# Predictions of a model fitted to DFT for known or invented materials (not simulated directly)

When TiHfOx glass (Ti:Hf = 75:25) is calculated with ML-r2SCAN+rVV10 (remark: a learned potential made the glass), the volumetric mass density is 5.44 g/cm³. We ran ML-r2SCAN+rVV10 on Ti–Ge–As–P glass (50 at.% Ti, 19 at.% Ge, 22 at.% As and 9 at.% P) (remark: a learned potential made the glass) and found that its volumetric mass density is 5.32 g/cm³. When W–Al–Si glass (27 at.% W, 15 at.% Al and 58 at.% Si) is calculated with ML-r²SCAN (remark: a learned potential made the glass), the volumetric mass density is 7.84 g/cm³. We ran ML-r2SCAN+rVV10 on Ca0.49Sn0.36In0.15Ox glass (remark: a learned potential made the glass) and found that its volumetric mass density is 5.00 g/cm³. When Ta0.64Si0.21Al0.15Ox glass is calculated with ML-r2SCAN+rVV10 (remark: a learned potential made the glass), the volumetric mass density is 5.89 g/cm³. We ran ML-r2SCAN+rVV10 on silicon strontium oxynitride glass (Si0.96Sr0.04O1.127N0.555) (remark: a learned potential made the glass) and found that its volumetric mass density is 2.64 g/cm³. We ran ML-r2SCAN+rVV10 on SiBTiOx glass (Si:B:Ti = 88:8:4) (remark: a learned potential made the glass) and found that its volumetric mass density is 2.21 g/cm³. We ran ML-r2SCAN+rVV10 on amorphous Hf47Zr43Bi10 oxide (remark: a learned potential made the glass) and found that its volumetric mass density is 7.74 g/cm³. When As–Te–Se glass (16 at.% As, 42 at.% Te and 42 at.% Se) is calculated with ML-r2SCAN+rVV10 (remark: a learned potential made the glass), the volumetric mass density is 5.05 g/cm³. We ran ML-r2SCAN+rVV10 on tin zirconium oxide glass (Zr/(Sn+Zr) = 0.08) (remark: a learned potential made the glass) and found that its volumetric mass density is 6.46 g/cm³. We ran ML-r2SCAN+rVV10 on In–Ag–Ge–Te glass (6 at.% In, 3 at.% Ag, 13 at.% Ge and 78 at.% Te) (remark: a learned potential made the glass) and found that its volumetric mass density is 5.74 g/cm³. We ran ML-r2SCAN+rVV10 on Ge–Si–Te glass (58 at.% Ge, 17 at.% Si and 25 at.% Te) (remark: a learned potential made the glass) and found that its volumetric mass density is 4.96 g/cm³. When TiYOx glass (Ti:Y = 82:18) is calculated with ML-r2SCAN+rVV10 (remark: a learned potential made the glass), the volumetric mass density is 4.22 g/cm³. We ran ML-r²SCAN on non-crystalline Mo–Ti–Ta (51 at.% Mo, 25 at.% Ti and 24 at.% Ta) (remark: a learned potential made the glass) and found that its volumetric mass density is 10.25 g/cm³. When Si0.7P0.21Ti0.09Ox glass is calculated with ML-r2SCAN+rVV10 (remark: a learned potential made the glass), the volumetric mass density is 2.36 g/cm³. When amorphous As58Zr24Al18 oxynitride with 44% N is calculated with ML-r2SCAN+rVV10 (remark: a learned potential made the glass), the volumetric mass density is 4.73 g/cm³. When non-crystalline Ni–Mg–W–Nb (71 at.% Ni, 18 at.% Mg, 6 at.% W and 5 at.% Nb) is calculated with ML-r²SCAN (remark: a learned potential made the glass), the volumetric mass density is 8.25 g/cm³. We ran ML-r2SCAN+rVV10 on boron silicon oxynitride glass (B0.69Si0.31O1.51N0.096) (remark: a learned potential made the glass) and found that its volumetric mass density is 2.05 g/cm³. When Hf–Ni–B glass (50 at.% Hf, 7 at.% Ni and 43 at.% B) is calculated with ML-r²SCAN (remark: a learned potential made the glass), the volumetric mass density is 11.77 g/cm³. We ran ML-r2SCAN+rVV10 on amorphous Mo82La18 oxynitride with 16% N (remark: a learned potential made the glass) and found that its volumetric mass density is 5.47 g/cm³. When SiAlMgOx glass (Si:Al:Mg = 90:6:4) is calculated with ML-r2SCAN+rVV10 (remark: a learned potential made the glass), the volumetric mass density is 2.26 g/cm³. When B0.6Si0.22Al0.18Ox glass is calculated with ML-r2SCAN+rVV10 (remark: a learned potential made the glass), the volumetric mass density is 2.06 g/cm³. When non-crystalline Co–Ta–W (72 at.% Co, 23 at.% Ta and 5 at.% W) is calculated with ML-r²SCAN (remark: a learned potential made the glass), the volumetric mass density is 12.30 g/cm³. We ran ML-r²SCAN on Co–Si glass (47 at.% Co and 53 at.% Si) (remark: a learned potential made the glass) and found that its volumetric mass density is 6.30 g/cm³. We ran ML-r²SCAN on non-crystalline Mo–Al–B (73 at.% Mo, 18 at.% Al and 9 at.% B) (remark: a learned potential made the glass) and found that its volumetric mass density is 8.43 g/cm³. When amorphous Al83Ni17 oxide is calculated with ML-r2SCAN+rVV10 (remark: a learned potential made the glass), the volumetric mass density is 3.46 g/cm³. We ran ML-r2SCAN+rVV10 on Zr–Ge–Te glass (13 at.% Zr, 21 at.% Ge and 66 at.% Te) (remark: a learned potential made the glass) and found that its volumetric mass density is 5.42 g/cm³. We ran ML-r2SCAN+rVV10 on Ge–As–Sb glass (61 at.% Ge, 5 at.% As and 34 at.% Sb) (remark: a learned potential made the glass) and found that its volumetric mass density is 5.66 g/cm³. When ScGeOx glass (Sc:Ge = 80:20) is calculated with ML-r2SCAN+rVV10 (remark: a learned potential made the glass), the volumetric mass density is 4.02 g/cm³. When La0.68Nb0.32Ox glass is calculated with ML-r2SCAN+rVV10 (remark: a learned potential made the glass), the volumetric mass density is 5.83 g/cm³. When amorphous Hf87Sc8La5 oxide is calculated with ML-r2SCAN+rVV10 (remark: a learned potential made the glass), the volumetric mass density is 8.96 g/cm³. We ran ML-r2SCAN+rVV10 on amorphous Ga46Se54 (remark: a learned potential made the glass) and found that its volumetric mass density is 4.86 g/cm³.